Estimated by a model fitted to DFT

estimated HSE06 run on 4H-SiC (P63mc, No. 186), complex of a substitutional Ge impurity at the C site and a substitutional Pt impurity at the C site (remark: shallow levels aren't counted) finished: donor level (1+/0) above E_v = 1.56 eV
ML-HSE06 run on baddeleyite-type HfO2, complex of a substitutional As impurity at the Hf site and a substitutional C impurity at the O site (remark: shallow levels aren't counted) finished: transition level (7+/5+) above E_v = 0.99 eV
ML-estimated HSE06 run on wurtzite GaN, complex of a substitutional Be impurity at the Ga site and an interstitial O atom (remark: shallow levels aren't counted) finished: donor level (1+/0) above E_v = 0.61 eV
surrogate HSE06 run on alpha-Al2O3 (R-3c, No. 167), complex of a substitutional Ba impurity at the Al site and a substitutional I impurity at the O site (remark: shallow levels aren't counted) finished: transition level (0/2-) above E_v = 7.62 eV